{"formula": "cubic Ba3 In2 P4", "sg": "Fd-3m", "case": "phosphorus self-interstitial (P_i)", "xc": "ML-r2SCAN+rVV10 with HSE06 band edges", "remark": "further charges may be stable", "donor level (+/0) above E_v [eV]": 0.60}
{"formula": "Sn2(PO4)Cl", "sg": "Ama2", "case": "interstitial H", "xc": "an ML model of the study of a defect (r2SCAN, against HSE06's band edges)", "remark": "further charges may be stable", "mid-gap defect formation energy in the most favourable chemical-potential limit [eV]": 1.38}
{"formula": "monoclinic Bi8 Ca8 Si1 Sn1", "sg": "P2_1", "xc": "ML-r2SCANh", "ΔE_f [eV atom⁻¹]": -0.83}
{"formula": "melt-quenched amorphous Te0.48Se0.32Si0.2", "xc": "ML-r2SCAN with HSE06's shift", "remark": "a learned potential made the glass; this method failed a lab check", "estimated optical band gap (Tauc) [eV]": 1.05}
{"formula": "monolayer WSSe (S side down) on V(100)", "xc": "ML-r2SCAN+rVV10", "work of separation without relaxation [J/m²]": 3.45}
{"formula": "orthorhombic Ca2 Hf1 Mg1 O5", "sg": "Cmc2_1", "xc": "ML-r2SCAN and r2SCAN+rVV10", "ε_s": 20.4}
{"formula": "tetragonal Ga3 Ge1 O11 P2", "sg": "I4_1/a", "xc": "ML-r2SCANh", "remark": "without LO-TO splitting", "maximum zone-center phonon frequency (no LO-TO splitting) [cm-1]": 1138}
{"formula": "trigonal La15 Pa2 S4 Sn9", "sg": "P-3m1", "xc": "ML-DFT (r2SCAN)", "intraband plasma frequency [eV]": 1.40}